Read every value below as a machine-learned estimate of what the stated method would give, not as a calculation or measurement. Some random noise has been added.

For amorphous Hf0.7Al0.3O1.59N0.18 on SiGe(001) with Al at an interstitial site at the interface (remark: an idealized interface; a learned potential made the glass), we find the ML-estimated r2SCAN segregation energy (negative when the best interface site is more stable than a site inside the semiconductor) to be -3.9 eV.
The value we adopt for the ML-estimated r2SCAN segregation energy (dopant energy at the best interface site minus that inside the semiconductor) of interstitial Sc located at the Ge(110)/Lu3Si5 boundary (remark: an idealized interface) is -1.6 eV.
Going by ML-estimated HSE06, the cumulative binding energy for the dopant-decorated vacancy ZnSn2V in silicon (remark: all defects neutral) should be about 3.5 eV.
Here the stepwise interstitial binding energy for a complex of one vacancy and four Be on adjoining lattice sites in Ge with interstitial Cl attached (remark: all defects neutral) is given by ML-estimated HSE06 as about 5.9 eV.
In ML-estimated HSE06, the binding energy (drop in energy from two distant neutral defects to one neutral pair) associated with a pair of adjacent defects in bixbyite In2O3 comprising one Hf atom in place of a host In atom and H at a site normally held by O is 0.5 eV.
If ML-estimated HSE06 is used for the nearest-neighbour configuration of the Ga monovacancy and substitutional La on the Ga site in InGaZnO4 (remark: all defects neutral), the resulting defect-pair binding energy is about 0.45 eV.
With the ML-estimated r2SCAN functional, the relaxed separation work (lower of the values for leaving the impurity on the film or on the substrate) for a film of Zn(0001) on Al2O3(0001) (corundum structure) with O at 8.9 atoms per nm² at the interface (remark: not checked against measurements) works out to 1.8 J/m².
In the case of Se substituting for Ge at an interface site in the NiSi2/Ge(110) stack (remark: an idealized interface), the bulk-to-interface segregation energy from ML-estimated r2SCAN is about -1.7 eV.
We report the ML-estimated r2SCAN segregation energy for CaGe (CrB type) on SiGe(001) with a single Be atom replacing Si at the interface (remark: an idealized interface) as -0.6 eV.
Using ML-estimated r2SCAN+rVV10, we find that the relaxed separation work for HfO2(111) (baddeleyite structure) coated with Pd(001), with 5.1e14 F atoms per square centimetre at the boundary (remark: this method failed a lab check: a work of adhesion's change between two substrates) is 1.58 J/m².
The pairing energy (isolated neutral defects minus neutral pair, positive if bound) for the Co_W substitutional defect directly beside the Co-on-W substitution in bulk 2H-WSe2, according to ML-estimated HSE06, is 0.89 eV.
Turning to a defect pair in germanium with a vacant Ge site next to one Zr atom in place of a host Ge atom, the ML-estimated HSE06 defect binding energy (pair and separate parts all uncharged, positive means bound) amounts to 2.5 eV.
Using ML-estimated HSE06, we find that the defect-defect binding energy for Si (Fd-3m) containing Ta occupying one Si site and the Ru_i defect as nearest neighbours (remark: all defects neutral) is about 1.98 eV.
The entry for the Te-on-Si substitution at the boundary between Si(001) and a film of BaGe (remark: an idealized interface) records the ML-estimated r2SCAN segregation energy (dopant energy at the best interface site minus that inside the semiconductor) as -2.15 eV.
The ML-estimated HSE06 data give the pair stabilization energy (energy saved by combining two neutral defects into a neutral complex) for a defect pair in monolayer WSe2 with Li at a site normally held by W next to the Ta adatom as 5.4 eV.
